Neural-network predictions for possibly hypothetical materials (not calculations)

* BaMgBiF in P4/nmm, interstitial hydrogen, at the chemical potential limit most favorable to the defect: ML-r²SCAN+rVV10 with HSE06 band edges (remark: further charges may be stable) formation energy ΔE_f with the Fermi level at the center of the bandgap 1.50 eV
* La4O4SeS2 in Amm2, carbon on the selenium site: an ML model of the study of a defect (r²SCAN, against HSE06's band edges, with one trapped carrier's self-interaction removed) (remark: further charges may be stable) ΔH_f of the defect at E_F = E_VBM + E_g/2 in its most favorable growth limit 4.53 eV
* AgInSeS in Cc, silver vacancy, at the chemical potential limit most favorable to the defect: ML-r²SCAN+rVV10 with HSE06 band edges (remark: further charges may be stable) formation energy ΔE_f with the Fermi level at the center of the bandgap 0.50 eV
* K2AgSb in Cmcm, vanadium on the antimony site, at the chemical potential limit most favorable to the defect: ML-r²SCAN+rVV10 with HSE06 band edges (remark: further charges may be stable) formation energy ΔE_f with the Fermi level at the center of the bandgap 2.40 eV